Zn2MnHfO6 (Fm-3m) | ML-HSE | estimated energy band gap: 3.34 eV
Co2RuP (Fm-3m), (111) surface | ML-r²SCAN | workfunction: 5.01 eV
LuLi3S3 (R-3) | ML-r²SCAN | static relative permittivity: 10.3
ZrS₃ (001)/Si (110) | ML-r2SCAN+rVV10 (remark: this method failed a lab check) | work of separation per unit area: 1.06 J/m2